Surrogate-model predictions (not simulated directly)

* ordered Zr0.5Ti1.5Rh3 in #11: ML-DFT-r2SCAN plasma frequency 2.3 eV
* YSc5Sb3IrRh6 in #160: ML-DFT-r2SCAN plasma frequency 2.3 eV
* BaRhIrP2 in #119: ML-DFT-r2SCAN plasma energy in r2SCAN 4.0 eV
* CaYGa2 in #225: ML-DFT-r2SCAN plasma frequency 5.5 eV
* CaFeSn2 in #63: ML-DFT-r2SCAN plasma frequency 2.7 eV
* LaFeSn2 in P-1: ML-DFT-r2SCAN plasma frequency 1.8 eV
* CaAl5Ga2 in #71: ML-DFT-r2SCAN plasma frequency 5.6 eV
* Y5Au4Al in #123: ML-DFT-r2SCAN plasma frequency 4.2 eV
* Ag2Au2Sb in #127: ML-DFT-r2SCAN plasma frequency 6.1 eV
* Ru2Ni3Pt4 in #12: ML-DFT-r2SCAN plasma frequency 3.9 eV
* Ca3Al4Ga2SbPt3 in #166: ML-DFT-r2SCAN plasma frequency 4.0 eV
* Sr2Ti3In12Cu5Au2 in #11: ML-DFT-r2SCAN plasma frequency 2.6 eV
* AuRh6Pt2 in Cmcm: ML-DFT-r2SCAN plasma frequency 5.2 eV
* Ca3Pt2Au in #65: ML-DFT-r2SCAN plasma frequency 5.2 eV
* Rh2ZrGa in #225: ML-DFT-r2SCAN plasma frequency 4.2 eV
* Sr3Li2Ca4In in #11: ML-DFT-r2SCAN plasma frequency 2.3 eV